Estimates, from a fitted model

Columns: ML-estimated mean atomic volume [Å³]; ML-estimated formation energy [eV per atom]; ML-estimated Debye θ [K]
PbLi$_{3}$RbO$_{4}$ (P$\bar{1}$) is 13.21 -1.71 338
LiGe2 is 18.57 -0.19 319
Ag$_{2}$Al$_{2}$Ge$_{3}$H$_{4}$O$_{12}$ is 11.18 -1.83 390
SmBa$_{2}$SbS$_{6}$ is 26.5 -1.70 247
MnGe$_{6}$S$_{2}$N$_{4}$F$_{6}$ is 16.34 -1.31 279
Ce$_{2}$B$_{5}$ is 12.76 -0.66 517
Sr$_{0.94}$Cs$_{0.06}$CuTaOSe$_{2}$ is 19.51 -1.63 228
Sr3MnCoO6 is 13.07 -2.55 422